Machine-learning estimates for real and hypothetical materials (not calculations)

Li2PtCuSn2(011) (space group P21/c) by ML-RPBE → adsorption energy of O by RPBE 0.0 eV
Hf2Ni2Si3(010) (space group Cmcm) by an ML model of the study of adsorption in HSE06 (starting from r2SCAN's structures) → adsorption energy of H by HSE06 0.0 eV
FeYSn2(0001) (space group P6/mmm) by ML-BEEF-vdW, on RPBE's structures → adsorption energy of H by BEEF-vdW -0.6 eV
Zr2Fe5SiB2 (space group P4/mbm), (201) surface by ML-DFT (r2SCAN) → adsorption energy of CO by r2SCAN -2.6 eV
Fe4Co(001) (space group I4/m) by ML-RPBE → adsorption energy of CH3 by RPBE 0.5 eV
MoP2(20-1) (space group C2/m) by ML-RPBE → adsorption energy of OH by RPBE 0.0 eV
MnFeSi(100) (space group Pnma) by ML-RPBE → adsorption energy of N by RPBE -0.4 eV
IrPd(100) (space group P4/mmm) by ML-DFT (r2SCAN) → adsorption energy of F by r2SCAN -0.2 eV
NdAgI(11-21) (space group P-62m) by ML-BEEF-vdW, on RPBE's structures → adsorption energy of N by BEEF-vdW -1.1 eV
HfIr3B4(10-10) (space group P63/m) by an ML model of the study of adsorption in HSE06 (starting from r2SCAN's structures) → adsorption energy of S by HSE06 -2.5 eV
Ti2Ga2N (space group P-3m1), (0001) surface by an ML model of the study of adsorption in HSE06+D4 (starting from r2SCAN's structures) → adsorption energy of O by HSE06+D4 -0.3 eV
GaP (space group F-43m), (110) surface by an ML model of the study of adsorption in HSE06+D4 (starting from r2SCAN's structures) → adsorption energy of H by HSE06+D4 0.4 eV